Approximate values: calculated results with some random noise added.

The approximate r2SCAN value of the impurity energy at the interface relative to the Si interior for substitutional Sn on Ge or Si sites at the Si0.5Ge0.5/Si(111) interface (incorporated dose: 0.65x10^14 at/cm2) (remark: the alloy is an ordered stand-in) is -0.06 eV.
If you need the energy to transfer the dopant from the In0.5Ga0.5As interior to the interface for Te incorporated on the As sublattice at the In0.5Al0.5As-on-In0.5Ga0.5As(001) interface (incorporated dose: 0.72x10^14 at/cm2), approximate r2SCAN gives 0.08 eV.
The approximate r2SCAN impurity energy at the interface relative to the Si interior for Li as an interstitial at the interface of Si0.5Ge0.5 on Si(111) (0.65×10¹⁴ per cm²) (remark: the alloy is an ordered stand-in) is about -0.11 eV.
For substitutional Sn on Ge or Si sites at the Si0.75Ge0.25/Si(001) interface (incorporated dose: 0.42x10^14 at/cm2) (remark: the alloy is an ordered stand-in), we find the approximate r2SCAN energy to transfer the dopant from the Si0.75Ge0.25 interior to the interface to be 0.0 eV.
The approximate HSE06 number for the energy to transfer the dopant from the GaN interior to the interface of Be in place of Al or Ga at the interface of Al0.25Ga0.75N on GaN(0001) (2.85×10¹⁴ per cm²) is 0.0 eV.
We consider GaP on Si(001) with Tl incorporated on Si sites at the interface (incorporated dose: 1.69x10^14 at/cm2), for which the approximate r2SCAN impurity energy at the interface relative to the Si interior is about -0.5 eV.
According to approximate r2SCAN, the energy to transfer the dopant from the Al0.5Ga0.5As interior to the interface for Sc in place of Al or Ga at the interface of Al0.5Ga0.5As on GaAs(001) (0.78×10¹⁴ per cm²) equals about 0.02 eV.
This section concerns Be in place of Ge or Si at the interface of Si0.75Ge0.25 on Si(001) (0.84×10¹⁴ per cm²) (remark: the alloy is an ordered stand-in), whose impurity energy at the interface relative to the Si interior in approximate r2SCAN is -0.36 eV.
Modelling the Si0.5Ge0.5/Ge(001) interface containing Br interstitials (incorporated dose: 1.55x10^14 at/cm2) (remark: the alloy is an ordered stand-in) with approximate HSE06, one finds that the impurity energy at the interface relative to the Ge interior is about -0.1 eV.
The value we adopt for the approximate r2SCAN energy to transfer the dopant from the In0.25Ga0.75N interior to the interface of the copper interstitial at the interface between In0.25Ga0.75N and the GaN(0001) substrate (incorporated dose: 2.85x10^14 at/cm2) is 0.09 eV.
At the approximate HSE06 level, the impurity energy at the interface relative to the Si interior for O_i at the Ge/Si(111) heterointerface (incorporated dose: 1.95x10^14 at/cm2) is -0.03 eV.
